Estimated by a model fitted to DFT

Calculations on Ca<sub>Si</sub>–V<sub>O</sub> in α-quartz silica with estimated hybrid DFT (HSE06) (remark: shallow levels aren't counted) yield a transition level ε(1−/2−) measured from the VBM of 5.29 eV.
Calculations on Lu<sub>Hf</sub>–Mn<sub>i</sub> in polar orthorhombic hafnia [Pca2<sub>1</sub>] with estimated hybrid DFT (HSE06) (remark: shallow levels aren't counted) yield a transition level ε(3+/2+) measured from the VBM of 1.68 eV.
Calculations on Hf<sub>Sr</sub>–P<sub>O</sub> in tetragonal STO with ML-predicted hybrid DFT (HSE06) (remark: shallow levels aren't counted) yield a transition level ε(1+/1−) measured from the VBM of 3.35 eV.
Calculations on Fe<sub>Al</sub>–N<sub>i</sub> in wurtzite aluminum nitride with surrogate hybrid DFT (HSE06) (remark: shallow levels aren't counted) yield a transition level ε(0/1−) measured from the VBM of 2.89 eV.
Calculations on Na on Hf's site next to W on Hf's site in HfZrO4 [Pc] (an ordered alloy) with ML-estimated hybrid DFT (HSE06) (remark: shallow levels aren't counted) yield a transition level ε(1−/2−) measured from the VBM of 3.63 eV.
With surrogate hybrid DFT (HSE06), we obtain for Hf<sub>Ge</sub>–Fe<sub>i</sub> in quartz-type germania (remark: shallow levels aren't counted) a transition level ε(1+/0) measured from the VBM of 3.74 eV.
Calculations on Zn<sub>Si</sub>–Li<sub>i</sub> in 4H-silicon carbide [P6<sub>3</sub>mc] with ML-estimated hybrid DFT (HSE06) (remark: shallow levels aren't counted) yield a transition level ε(0/1−) measured from the VBM of 0.51 eV.
Calculations on W<sub>In</sub>–V<sub>O</sub> in bixbyite indium(III) oxide with ML-predicted hybrid DFT (HSE06) (remark: shallow levels aren't counted) yield a transition level ε(3+/2+) measured from the VBM of 2.29 eV.
Calculations on C on N's site next to interstitial F in wurtzite GaN [P63mc] with ML-predicted hybrid DFT (HSE06) (remark: shallow levels aren't counted) yield a transition level ε(1−/2−) measured from the VBM of 1.88 eV.
Calculations on Sr<sub>Hf</sub>–N<sub>i</sub> in hafnium silicate [I4<sub>1</sub>/amd] with surrogate hybrid DFT (HSE06) (remark: shallow levels aren't counted) yield a transition level ε(2−/3−) measured from the VBM of 4.16 eV.
With surrogate hybrid DFT (HSE06), we obtain for Sc<sub>Ce</sub>–O<sub>i</sub> in ceria (cerium dioxide) [Fm-3m] (remark: shallow levels aren't counted) a transition level ε(1−/3−) measured from the VBM of 2.53 eV.
With ML-estimated hybrid DFT (HSE06), we obtain for N<sub>O</sub>–Zn<sub>Sc</sub> in bixbyite scandia (remark: shallow levels aren't counted) a transition level ε(1+/0) measured from the VBM of 2.38 eV.
Calculations on Ni<sub>La</sub>–O<sub>i</sub> in A-type lanthana with estimated hybrid DFT (HSE06) (remark: shallow levels aren't counted) yield a transition level ε(1+/0) measured from the VBM of 1.03 eV.
Calculations on Sb<sub>Ga</sub>–V<sub>O</sub> in β-gallium(III) oxide [C2/m] with ML-hybrid DFT (HSE06) (remark: shallow levels aren't counted) yield a transition level ε(4+/2+) measured from the VBM of 1.5 eV.
Calculations on La on Zr's site next to W on Zr's site in monoclinic ZrO2 [P21/c] with surrogate hybrid DFT (HSE06) (remark: shallow levels aren't counted) yield a transition level ε(1−/2−) measured from the VBM of 4.96 eV.
With estimated hybrid DFT (HSE06), we obtain for Fe<sub>Si</sub>–Lu<sub>Si</sub> in zircon (ZrSiO<sub>4</sub>) (remark: shallow levels aren't counted) a transition level ε(1+/0) measured from the VBM of 0.86 eV.
With ML-predicted hybrid DFT (HSE06), we obtain for V<sub>S</sub>–C<sub>i</sub> in sphalerite (zinc sulphide) (remark: shallow levels aren't counted) a transition level ε(1−/2−) measured from the VBM of 2.76 eV.
With surrogate hybrid DFT (HSE06), we obtain for Re<sub>Zn</sub>–O<sub>i</sub> in IGZO [P2/m] (ordered mixed crystal) (remark: shallow levels aren't counted) a transition level ε(4+/3+) measured from the VBM of 0.77 eV.
With surrogate hybrid DFT (HSE06), we obtain for Ca on B's site next to O on N's site in BN [F-43m] (remark: shallow levels aren't counted) a transition level ε(0/1−) measured from the VBM of 5.62 eV.
Calculations on the complex formed by interstitial Cl and interstitial vanadium in c-silicon with surrogate hybrid DFT (HSE06) (remark: shallow levels aren't counted) yield a transition level ε(2+/1+) measured from the VBM of 0.43 eV.
Calculations on As<sub>C</sub>–Pt<sub>C</sub> in cubic diamond (carbon) with estimated hybrid DFT (HSE06) (remark: shallow levels aren't counted) yield a transition level ε(0/1−) measured from the VBM of 3.11 eV.
With ML-estimated hybrid DFT (HSE06), we obtain for Ba<sub>Si</sub>–I<sub>Si</sub> in zincblende SiGe (ordered mixed crystal) (remark: shallow levels aren't counted) a transition level ε(3+/2+) measured from the VBM of 0.09 eV.
Calculations on Mg<sub>Mo</sub>–Y<sub>Mo</sub> in 2H-molybdenum disulphide with ML-hybrid DFT (HSE06) (remark: shallow levels aren't counted) yield a transition level ε(1−/2−) measured from the VBM of 0.67 eV.
With ML-estimated hybrid DFT (HSE06), we obtain for In<sub>Al</sub>–Sr<sub>Al</sub> in alpha-aluminum oxide [R-3c] (remark: shallow levels aren't counted) a transition level ε(0/1−) measured from the VBM of 1.25 eV.
With estimated hybrid DFT (HSE06), we obtain for F on O's site next to interstitial vanadium (V, which isn't a vacancy) in cubic Y2O3 [Ia-3] (remark: shallow levels aren't counted) a transition level ε(0/1−) measured from the VBM of 4.96 eV.
With ML-predicted hybrid DFT (HSE06), we obtain for As<sub>Sn</sub>–Zr<sub>Sn</sub> in rutile tin dioxide (remark: shallow levels aren't counted) a transition level ε(2+/1+) measured from the VBM of 0.04 eV.
With ML-predicted hybrid DFT (HSE06), we obtain for Sn<sub>Si</sub>–Mn<sub>i</sub> in β-silicon nitride (remark: shallow levels aren't counted) a transition level ε(1−/2−) measured from the VBM of 4.72 eV.
Calculations on C<sub>i</sub>–H<sub>i</sub> in diamond-cubic germanium [Fd-3m] with ML-hybrid DFT (HSE06) (remark: shallow levels aren't counted) yield a transition level ε(1+/0) measured from the VBM of 0.27 eV.
With ML-predicted hybrid DFT (HSE06), we obtain for P<sub>Si</sub>–Na<sub>i</sub> in sinoite (disilicon dinitride oxide) (remark: shallow levels aren't counted) a transition level ε(2+/0) measured from the VBM of 3.4 eV.
Calculations on Br<sub>O</sub>–Mn<sub>La</sub> in rhombohedral perovskite LAO with ML-hybrid DFT (HSE06) (remark: shallow levels aren't counted) yield a transition level ε(4+/2+) measured from the VBM of 0.28 eV.